Formula & Symmetry & Case & Functional & Electron work function [eV] \\
\hline
lithium beryllium antimonide LiBe$_4$Sb$_3$ & P6$_3$/mmc & (10$\bar{1}$2)-oriented surface & ML-DFT-PBEsol & 4.31 \\